Approximate values: calculated results with some random noise added.

The approximate DFT-r2SCAN data give the Eb (solute–vacancy, positive = attractive) for Ni migration by the vacancy mechanism in Ag (Fm-3m, fcc, on Ag's site, paired with a vacancy of Ag) as 0.1 eV.
We consider diffusion of Nb-site Ta via Nb vacancies in Nb, for which the approximate DFT-r2SCAN Eb (solute–vacancy, positive = attractive) is 0.03 eV.
If you need the Eb (solute–vacancy, positive = attractive) for Cu migration by the vacancy mechanism in Au (Fm-3m, fcc, on Au's site, paired with a vacancy of Au), approximate DFT-r2SCAN gives 0.03 eV.
For a system consisting of diffusion of Ni-site Mo via Ni vacancies in Ni, the approximate DFT-r2SCAN Eb (solute–vacancy, positive = attractive) is about 0.1 eV.
Approximate DFT-r2SCAN puts the Eb (solute–vacancy, positive = attractive) for diffusion of Nb-site Co via Nb vacancies in Nb at 0.33 eV.
Our approximate DFT-r2SCAN estimate of the Eb (solute–vacancy, positive = attractive) for diffusion of Au-site Zn via Au vacancies in Au is about 0.1 eV.
The Eb (solute–vacancy, positive = attractive) for diffusion of Ru-site Zr via Ru vacancies in Ru, according to approximate DFT-r2SCAN, is 0.52 eV.
For diffusion of Al-site W via Al vacancies in Al, approximate DFT-r2SCAN gives the Eb (solute–vacancy, positive = attractive) as about 0.05 eV.
For reference, the approximate DFT-r2SCAN Eb (solute–vacancy, positive = attractive) for Cr migration by the vacancy mechanism in Nb (Im-3m, bcc, on Nb's site, paired with a vacancy of Nb) is 0.2 eV.
The Eb (solute–vacancy, positive = attractive) for Cr migration by the vacancy mechanism in Ti (P63/mmc, hcp, on Ti's site, paired with a vacancy of Ti), according to approximate DFT-r2SCAN, is 0.11 eV.
The entry for Mn migration by the vacancy mechanism in Ti (P63/mmc, hcp, on Ti's site, paired with a vacancy of Ti) records the approximate DFT-r2SCAN Eb (solute–vacancy, positive = attractive) as about 0.11 eV.
Going by approximate DFT-r2SCAN, the Eb (solute–vacancy, positive = attractive) for diffusion of Al-site Cr via Al vacancies in Al (remark: The lowest form has the vacancy as far from the guest as the definition allows, so they may repel, and be kept together only by the definition) should be about 0.0 eV.
For Zn migration by the vacancy mechanism in Cu (Fm-3m, fcc, on Cu's site, paired with a vacancy of Cu), approximate DFT-r2SCAN gives the Eb (solute–vacancy, positive = attractive) as about 0.09 eV.
Q: What is the approximate DFT-r2SCAN Eb (solute–vacancy, positive = attractive) for Mg migration by the vacancy mechanism in Au (Fm-3m, fcc, on Au's site, paired with a vacancy of Au)? A: 0.1 eV.
Result for diffusion of W-site Ni via W vacancies in W, approximate DFT-r2SCAN level, Eb (solute–vacancy, positive = attractive): 0.32 eV.
